At the ML-r2SCAN level, CeGe3O8 in P1 shows a largest gap in the vibrational density of states (VDOS) of 62 cm-1. At the ML-r²SCAN+rVV10 level, La3PbSe4 in Cmmm shows an energy of cohesion of 5.29 eV atom⁻¹. At the ML-r2SCAN level, MgSn3Y in I4mm shows a ħω_p (max) of 5.56 eV. According to ML-r²SCAN+rVV10, Nb(110) in contact with GaPO4(01−12) has a metal–substrate distance of 1.36 Å.